Machine-learning estimates, not calculations

Task: estimate the ML-predicted r2SCAN+rVV10 result for cubic RuSi(100) on top of cubic Ca3BiN(110).
Answer: work of separation per unit area 1.64 J/m2

Task: estimate the ML-predicted r2SCAN+rVV10 result for tetragonal TiAl3(101) on top of cubic HfRu(110).
Answer: work of separation per unit area 3.84 J/m2

Q: What does ML-predicted r2SCAN+rVV10 give for I41/amd WB(001) on C2/m As2Te3(001) (remark: this method failed a lab check: work of separation)?
A: The work of separation per unit area is 1.44 J/m2.

Q: What does ML-predicted r2SCAN+rVV10 give for tetragonal TaO2(100) on top of cubic MgS(100) (remark: this method failed a lab check: work of separation)?
A: The work of separation per unit area is 0.47 J/m2.